Machine-learning estimates, not calculations

Compound & Space group & System & Theory & Remark & Result \\
\hline
monoclinic ZrO2 & P21/c & Cl on O's site next to interstitial N & estimated HSE06 & - & energy released by the reaction Cl_O(+1) + N_i(+3) → Cl_O–N_i(+4) 0.02 eV \\
Y3Al5O12 & Ia-3d & Te interstitial in charge state +2, garnet & surrogate r2SCAN & - & migration barrier 1.15 eV \\
Al2O3 & C2/m & antimony hopping via vacancies, θ-phase, on Al's site, paired with a vacancy of Al, charge -1 & ML-r2SCAN & - & diffusion barrier 3.03 eV \\
SiGe, ordered as zinc blende (the real alloy is random) & - & complex of As replacing a Ge atom and substitutional Ni on the Ge sublattice & estimated HSE06 & - & binding energy (positive if they attract) (As_Ge(+1) + Ni_Ge(-1) → As_Ge–Ni_Ge(0)) 0.39 eV \\
diamond cubic Si & Fd-3m & S_Si substitution paired with a Mn atom at an interstitial site & ML-predicted HSE06 & shallow levels aren't counted & transition level above valence band (+1/0) 1.03 eV \\
bulk 2H-MoS2 & - & diffusing Cu interstitials with charge +2 & ML-r2SCAN & - & migration energy 0.64 eV \\
4H-SiC & - & B_C-F_i complex & surrogate HSE06 & - & binding energy evaluated at the conduction band's bottom -0.35 eV \\
ZB InP & - & Nb_In-C_i pair & estimated HSE06 & - & binding energy for E_F pinned at mid-gap 0.93 eV \\
zinc-blende GaP & F-43m & 1NN complex of In substituting for Ga with substitutional N on the P site & ML-HSE06 & - & binding energy (positive if they attract) (In_Ga(0) + N_P(0) → In_Ga–N_P(0)) 0.25 eV \\
BN & F-43m & nearest-neighbor pair of substitutional indium on the boron sublattice and carbon substituting for nitrogen & ML-HSE06 & shallow levels aren't counted & 0/-1 charge-state transition energy above the VBM 1.95 eV \\
antiferrodistortive SrTiO3 & - & Fe atom occupying a Sr site next to a Nb atom occupying a Ti site & ML-HSE06 & shallow levels aren't counted & +1/0 level, VBM-referenced 2.93 eV \\
Ga2O3 & - & Sb_int^-1, β-phase & ML-estimated HSE06 & - & migration energy 0.47 eV \\
wurtzite AlN & P63mc & complex of Si in place of one N atom and a vacant Al site & estimated HSE06 & - & binding energy (positive if they attract) (Si_N(+1) + v_Al(0) → Si_N–v_Al(+1)) 5.83 eV \\
anatase TiO2 & - & interstitial Ni next to the Nb-on-Ti substitution & ML-HSE06 & - & binding energy for Nb_Ti(+1) + Ni_i(+1) → Nb_Ti–Ni_i(+2) -0.14 eV \\
zinc-blende ZnS & - & Mn on Zn's site next to Si on S's site & estimated HSE06 & shallow levels aren't counted & transition level above valence band (+1/0) 0.78 eV \\
CuAu-I ordered InGaAs2 & P-4m2 & nearest-neighbour configuration of C occupying one As site and the Y_Ga substitutional defect, an ordered alloy & ML-estimated HSE06 & - & association energy for C_As(-1) + Y_Ga(0) → C_As–Y_Ga(-1) 0.31 eV \\
InGaZnO4 & P2/m & Cd_In substitution paired with a Li_i interstitial, an ordered alloy & ML-estimated HSE06 & shallow levels aren't counted & energy of the +1/0 transition below the conduction band bottom 2.79 eV \\
beta-Si3N4 & P63/m & Ga_Si-Sn_Si pair & ML-predicted HSE06 & - & charge-conserving binding energy for Ga_Si(0) + Sn_Si(0) → Ga_Si–Sn_Si(0) 0.01 eV \\
wurtzite BeO & - & single C interstitial and one F atom in place of a host O atom on neighbouring sites & estimated HSE06 & - & energy lowering upon pairing, F_O(+1) + C_i(0) → F_O–C_i(+1) 1.05 eV \\
wurtzite GaN & P63mc & Ta_Ga substitution beside a C_Ga substitution & ML-predicted HSE06 & - & binding energy (positive if they attract) (Fermi level at the conduction band's bottom) 1.12 eV \\
m-HfO2 & - & complex of substitutional Br on the O sublattice and a N_i interstitial & estimated HSE06 & shallow levels aren't counted & CBM-referenced depth of ε(+3/+2) 3.98 eV \\
CaF2 & Fm-3m & vacancy left by a missing Ca atom immediately neighbouring P on the F sublattice & ML-estimated HSE06 & shallow levels aren't counted & transition level above valence band (+4/+3) 2.15 eV \\
hafnon, HfSiO4 & - & Si in place of one Hf atom beside substitutional Ba on the Hf sublattice & ML-estimated HSE06 & - & fixed-charge binding energy for Ba_Hf(0) + Si_Hf(+1) → Ba_Hf–Si_Hf(+1) 1.43 eV \\
rock-salt MgO & - & interstitial O atom adjacent to the F_i defect & ML-HSE06 & - & binding energy of the -3 complex -0.16 eV \\
Ge & - & Te_Ge + V_Ge complex [0], diamond-cubic & surrogate HSE06 & - & migration barrier 1.21 eV \\
Hf0.5Zr0.5O2 in hafnia's polar orthorhombic form, with Hf and Zr in alternate (001) planes & - & Ca_Zr-Hf_i complex & surrogate HSE06 & - & binding energy evaluated at mid-gap 2.03 eV \\
Ru & - & H_Ru + V_Ru complex, hcp & ML-r2SCAN & - & diffusion barrier 1.18 eV \\
rutile GeO2 & P42/mnm & As on Ge's site next to Ca on Ge's site & ML-predicted HSE06 & - & charge-neutral pair binding energy 3.65 eV \\
Cu & - & N substituting Cu and migrating via a Cu vacancy, fcc & surrogate r2SCAN & - & energy barrier for diffusion (excluding formation) 1.01 eV \\
α-quartz SiO2 & - & one Te atom in place of a host O atom with the K-on-Si substitution as its nearest neighbour & ML-HSE06 & - & pair binding energy (K_Si(-2) + Te_O(0) → K_Si–Te_O(-2)) 3.05 eV \\
diamond (carbon) & - & substitutional S complexed with a vanadium interstitial defect & estimated HSE06 & - & binding energy Eb (energy cost of separating the pair) for EF at midgap 1.76 eV \\
zinc-blende GaAs & - & O atom occupying an As site next to interstitial Li & estimated HSE06 & - & complex binding energy, O_As(+1) + Li_i(+1) → O_As–Li_i(+2) -0.14 eV \\